Estimated by a model fitted to DFT

ML-estimated HSE06 gives one Be atom in place of a host Si atom adjacent to an interstitial Hf atom in hafnon, HfSiO4 a defect-pair binding energy for Be_Si(-2) + Hf_i(+4) → Be_Si–Hf_i(+2) of 4.62 eV. ML-estimated HSE06 gives As occupying one N site and the Ba_Ga substitutional defect on neighbouring sites in wurtzite GaN an association energy for As_N(+1) + Ba_Ga(+1) + h⁺ → As_N–Ba_Ga(+3) of 1.14 eV. surrogate HSE06 predicts that substitutional Lu on the Si sublattice beside B in place of one Si atom in zinc-blende SiGe (space group F-43m) (an ordered alloy) has a complex binding energy, B_Si(-1) + Lu_Si(+1) → B_Si–Lu_Si(0) of 0.56 eV. ML-estimated HSE06 gives one H atom in an interstitial position paired with the F_i defect at nearest-neighbour distance in zinc-blende GaP (space group F-43m) a Fermi-level-dependent binding energy at the valence band's top of 0.4 eV.